| crystal | theory | γ_int [J/m²] |
|---|---|---|
| Nb on InAlP2(001) | ML-r2SCAN | -0.47 |